Estimated by a model fitted to DFT

{"formula": "β-Si3N4", "case": "C_Si-Fe_Si pair", "xc": "ML-HSE06", "energy released by the reaction C_Si(-2) + Fe_Si(-2) → C_Si–Fe_Si(-4) [eV]": -0.62}